In place of calculations or measurements, all entries below give a machine-learned model's estimate of what the named method would yield. Some random noise has been added.

ML-predicted HSE06 complex binding energy (sum of the two neutral formation energies minus that of the neutral pair) for Pt occupying one Ge site and the H-on-Si substitution side by side in SiGe, ordered as zinc blende (the real alloy is random): 1.16 eV.
Entry for the nearest-neighbour configuration of B at a site normally held by Si and substitutional Ag on the Si site in SiGe: ML-predicted HSE06 association energy (energy released on pairing, with all species neutral) = 0.48 eV.
In the ML-predicted r2SCAN description of Zr5Si3 (Mn5Si3 type) on Si(111) with As substituting for Si at the interface (remark: an idealized interface), the segregation energy per atom (most stable interface position minus a position inside the semiconductor) is -1.1 eV.
If ML-predicted HSE06 is used for a single O atom replacing Ge next to Au substituting for Si in SiGe, ordered as zinc blende (the real alloy is random), the resulting defect-pair binding energy (all species neutral, positive for attraction) is 1.8 eV.
The entry for the Li interstitial where Ru meets SiGe(001) (remark: an idealized interface) records the ML-predicted r2SCAN segregation energy (dopant energy at the best interface site minus that inside the semiconductor) as -0.1 eV.
Evaluating the pair binding energy (energy of the isolated neutral defects minus that of the neutral pair) for a complex of Cd on the Zn sublattice and N on the S sublattice at nearest-neighbour separation in zinc-blende ZnS with ML-predicted HSE06 gives 0.9 eV.
In the case of Ag(111)/Ta-ended ε-TaN-type TaN(0001) with F at an areal density of 10.7 nm^-2 between film and substrate (remark: this method has passed no lab check, and failed one on pairs that react), the relaxed work of adhesion from ML-predicted r2SCAN+rVV10 is 0.5 J/m².
What does ML-predicted HSE06 give for the binding energy of the nearest-neighbour configuration of the La vacancy and the P_O substitutional defect in La2O3 (remark: all defects neutral)? 2.1 eV.
In this work, the relaxed work of adhesion for the Ta(110)/HfO2(001) (tetragonal zirconia structure) stack with 0.90 ML of Mg between the layers (remark: not checked against measurements) at the ML-predicted r2SCAN level is 1.0 J/m2.
In ML-predicted r2SCAN, the segregation energy per dopant atom associated with Mg at a site normally held by Si at the junction of amorphous Sc0.9Al0.1O1.5 and Si(001) (remark: an idealized interface; a learned potential made the glass) is about -1.70 eV.
The table lists the ML-predicted r2SCAN relaxed work of separation for the interface between Ni(111) and Pt-ended delafossite-type PtCoO2(0001) containing 6.3 atoms of Ti per square nanometre (remark: not checked against measurements) as 3.39 J/m².
Turning to the Zr_i defect at the plane of contact between amorphous Lu0.8Nb0.2O1.7 and Ge(001) (remark: an idealized interface; a learned potential made the glass), the ML-predicted r2SCAN energy of segregation (dopant at the optimal interface site minus dopant in the semiconductor) amounts to -4.7 eV.
